Machine-learning estimates, not calculations

surrogate r2SCAN run on AlAs (F-43m), C interstitial carrying total charge +2, zinc-blende finished: diffusion barrier = 1.08 eV
surrogate HSE06 run on SiGe, ordered as zinc blende (the real alloy is random), +1 state of interstitial S finished: migration barrier = 1.61 eV
ML-r2SCAN run on WS2, As(i) carrying total charge +1, bulk 2H finished: activation energy for migration = 1.18 eV
ML-estimated r2SCAN run on ZnS, mobile interstitial Ta carrying total charge +4, zinc-blende finished: migration enthalpy = 1.57 eV
ML-predicted r2SCAN run on CoSi2 (Fm-3m), Mo migration by the vacancy mechanism, fluorite-type, on Si's site, paired with a vacancy of Si finished: migration barrier = 2.02 eV
estimated HSE06 run on diamond, diffusing Zn interstitials in charge state +2 finished: long-range migration barrier = 1.27 eV
ML-predicted r2SCAN run on ZnSe (F-43m), Ga migration by the interstitial mechanism, zinc-blende, charge +3 finished: diffusion barrier = 1.25 eV
ML-HSE06 run on HfO2 (P21/c), Sr migration by the interstitial mechanism, monoclinic, charge +2 finished: migration barrier = 2.34 eV
ML-predicted r2SCAN run on SrTiO3 (I4/mcm), migration of interstitial N, tetragonal, charge +1 finished: migration energy = 1.18 eV
ML-estimated r2SCAN run on BAs (F-43m), mobile interstitial C in the -1 charge state, zinc-blende finished: migration barrier = 1.19 eV
ML-r2SCAN run on θ-Al2O3, +4 state of C in interstitial configuration finished: migration barrier = 1.69 eV
ML-r2SCAN run on NiSi, vacancy-mediated Ga_Si (V_Si partner), orthorhombic finished: rate-limiting migration barrier = 1.67 eV